Predictions of a model fitted to DFT for possibly hypothetical materials (not simulated directly)

With ML-DFT-r2SCAN, we obtain for CsRbCdSnCl6 (space group P1) (remark: without LO-TO splitting) a highest zone-center phonon frequency of 265 cm⁻¹.
Calculations on GaTiO3Cl (space group P2/c) with ML-DFT-HSE06 yield an estimated band gap of 4.3 eV.
Calculations on a-C$_{0.6}$B$_{0.26}$N$_{0.14}$ (1.874 g/cc) with ML-r²SCAN+rVV10 (remark: a learned potential made the glass) yield a formation energy of 0.1 eV/atom.
With ML-r²SCAN+D3, we obtain for a-Se$_{0.61}$As$_{0.22}$Si$_{0.17}$ (remark: a learned potential made the glass) a formation energy of -0.2 eV/atom.